Estimates for ideal, clean interfaces

| Formula | Functional | Separation work [J/m²] |
|---|---|---|
| W(110) [Im-3m]/cubic TiIr3(110) interface | ML-r2SCAN+rVV10 | 5.8 |
| cubic YPt3(100)/tetragonal NbAs(001) interface | ML-r2SCAN+rVV10 | 4.84 |